Machine-learning estimates, not calculations

compound, theory, remark, W_sep [J m-2]
P4/mmm FeNi(100) on Pbcn V2C(110), surrogate r2SCAN+rVV10, -, 4.68
tetragonal Nb₄O₅(100) grown on monoclinic ZrMo₂O₈(001), surrogate r2SCAN+rVV10, this method failed a lab check: work of separation, 2.89
Fm-3m LiBr(100) on I41/a ZrGeO4(001), surrogate r2SCAN+rVV10, -, 0.39
Im-3m Li(111) on P6/mmm TaB2(0001), surrogate r2SCAN+rVV10, -, 3.56
cubic ScAl₃(110) grown on cubic PrPt₂(100), surrogate r2SCAN+rVV10, -, 3.31
P63/mcm Sc5Ge3(10-10) on P-421m BaTe3(100), surrogate r2SCAN+rVV10, this method failed a lab check: work of separation, 2.3
orthorhombic TiGe₂(111) grown on tetragonal Mo₃B₂(100), surrogate r2SCAN+rVV10, -, 3.86
Pm-3m TlCl(110) on Pnma CaTiO3(001), surrogate r2SCAN+rVV10, -, 0.82
film of Os(0001) on TiSi-terminated Ti₅Si₃(0001), surrogate r2SCAN+rVV10, "this method has passed no lab check, and failed one on pairs that react", 5.28
P63/mmc Be(0001) on Fm-3m ScSb(100), surrogate r2SCAN+rVV10, -, 1.44
tetragonal PaAs₂(001) grown on orthorhombic BaCu₂S₂(100), surrogate r2SCAN+rVV10, this method failed a lab check: work of separation, 1.55
Fd-3m PrMg2(110) on F-43m CdS(110), surrogate r2SCAN+rVV10, this method failed a lab check: work of separation, 2
tetragonal MnIr(112) grown on trigonal Mg₃Sb₂(0001), surrogate r2SCAN+rVV10, this method failed a lab check: work of separation, 2.51
cubic Nb(110) grown on tetragonal K₂PtCl₄(001), surrogate r2SCAN+rVV10, this method failed a lab check: work of separation, 0.21
tetragonal WB(001) grown on cubic FeRh(110), surrogate r2SCAN+rVV10, -, 4.63
Ce(111) on MoN-ended MoN(11−20) (δ-MoN structure), surrogate r2SCAN+rVV10, "this method has passed no lab check, and failed one on pairs that react", 3.52
Cmcm SrSn(001) on I4/mmm MoSi2(101), surrogate r2SCAN+rVV10, -, 1.57
cubic Mo₃Al₂C(100) grown on hexagonal YB₂(101̄1), surrogate r2SCAN+rVV10, -, 4.14
film of Ag(001) on α-silicon nitride-structured Si₃N₄(0001), surrogate r2SCAN+rVV10, this method failed its lab check, 0.96
rhombohedral GeTe(112̄0) grown on cubic BaZrO₃(110), surrogate r2SCAN+rVV10, -, 1.01
P6422 TaSi2(10-10) on Pnma YF3(111), surrogate r2SCAN+rVV10, this method failed a lab check: work of separation, 1.3
orthorhombic YAlO₃(100) grown on monoclinic ZrS₃(001), surrogate r2SCAN+rVV10, -, 0.49
cubic Rh(111) grown on tetragonal V₅Si₃(101), surrogate r2SCAN+rVV10, -, 5.53
tetragonal AgInSe₂(110) grown on tetragonal CdSnAs₂(110), surrogate r2SCAN+rVV10, -, 1.07